# Machine-learning estimates for real and hypothetical materials (not first-principles results)

* I-4 ZnIn2Te4(100) on P21/m HfS3(001): ML-r2SCAN+rVV10 (remark: this method failed a lab check) work of separation 0.14 J/m²
* Sn(110) on top of TiAlN2(001) [rock salt (100)]: ML-r2SCAN+rVV10 (remark: this method failed a lab check) work of separation 1.51 J/m²